Within ML-r²SCAN+rVV10 shifted to the HSE06 gap, Ni(H2PO2)2 (Pbca, #61) is found to have a predicted absorption onset energy minus bandgap of 0.137 eV.

CsCoRhF6 (P312, #149) was studied in ML-r²SCAN+U shifted to the HSE06 gap, where its predicted absorption onset energy minus bandgap equals 0.089 eV.

Within ML-r²SCAN+rVV10 shifted to the HSE06 gap, Rb2OSeCl4 (R3, #146) is found to have a predicted absorption onset energy minus bandgap of 0.063 eV.

Within ML-r²SCAN+U shifted to the HSE06 gap, LiZnCoF6 (C2/c, #15) is found to have a predicted absorption onset energy minus bandgap of 0.044 eV.

Within ML-r²SCAN+rVV10 shifted to the HSE06 gap, NaCuTe2 (P21/c, #14) is found to have a predicted absorption onset energy minus bandgap of 0.226 eV.

C4H8F4MoN2O4Zn (P3121) was studied in ML-r²SCAN+rVV10 shifted to the HSE06 gap, where its predicted absorption onset energy minus bandgap equals 0.071 eV.

Tl2PtBrCl3 (Amm2, #38) was studied in ML-r²SCAN+rVV10 shifted to the HSE06 gap, where its predicted absorption onset energy minus bandgap equals 1.442 eV.

Within ML-r²SCAN+rVV10 shifted to the HSE06 gap, C13H17NO2Si (P-1) is found to have a predicted absorption onset energy minus bandgap of 0.048 eV.

Within ML-r²SCAN shifted to the HSE06 gap, Na3Ca2PaS6 (C2/m) is found to have a predicted absorption onset energy minus bandgap of 0.217 eV.

Within ML-r²SCAN+rVV10 shifted to the HSE06 gap, Ca4Te3S (Pmm2, #25) is found to have a predicted absorption onset energy minus bandgap of 0.784 eV.

Within ML-r²SCAN shifted to the HSE06 gap, Ca2Sr3Nb10O30 (P1, #1) is found to have a predicted absorption onset energy minus bandgap of 0.495 eV.

(ClO2)BiF6 (P2/c, #13) was studied in ML-r²SCAN+rVV10 shifted to the HSE06 gap, where its predicted absorption onset energy minus bandgap equals 0.055 eV.

Bi2MgS4 (Fd-3m, #227) was studied in ML-r²SCAN shifted to the HSE06 gap, where its predicted absorption onset energy minus bandgap equals 0.737 eV.

Within ML-r²SCAN shifted to the HSE06 gap, AgPu(VO4)2 (C2/m, #12) is found to have a predicted absorption onset energy minus bandgap of 0.067 eV.

NaCuUS3 (Cmcm, #63) was studied in ML-r²SCAN+rVV10 shifted to the HSE06 gap, where its predicted absorption onset energy minus bandgap equals 0.229 eV.

Within ML-r²SCAN shifted to the HSE06 gap, Ca8Sn3Ge (Cm, #8) is found to have a predicted absorption onset energy minus bandgap of 0.220 eV.

Tl2SrCdCl6 (R-3, #148) was studied in ML-r²SCAN+rVV10 shifted to the HSE06 gap, where its predicted absorption onset energy minus bandgap equals 0.132 eV.

Within ML-r²SCAN+rVV10 shifted to the HSE06 gap, Cu3AgSn2Ge2Te2Se6 (P-1, #2) is found to have a predicted absorption onset energy minus bandgap of 0.202 eV.

Within ML-r²SCAN shifted to the HSE06 gap, Na6HgF8 (Fm-3m, #225) is found to have a predicted absorption onset energy minus bandgap of 1.115 eV.

PuOBr (R-3m, #166) was studied in ML-r²SCAN+rVV10 shifted to the HSE06 gap, where its predicted absorption onset energy minus bandgap equals 0.049 eV.

KNaH2 (P4/mmm, #123) was studied in ML-r²SCAN+rVV10 shifted to the HSE06 gap, where its predicted absorption onset energy minus bandgap equals 0.346 eV.

BaSrZnTe3 (Pnma) was studied in ML-r²SCAN+rVV10 shifted to the HSE06 gap, where its predicted absorption onset energy minus bandgap equals 0.396 eV.

Within ML-r²SCAN+rVV10 shifted to the HSE06 gap, HoAl3F12 (P3112, #151) (remark: 4f levels left out) is found to have a predicted absorption onset energy minus bandgap of 0.186 eV.

RaCd(MoO4)2 (P-3) was studied in ML-r²SCAN shifted to the HSE06 gap, where its predicted absorption onset energy minus bandgap equals 0.077 eV.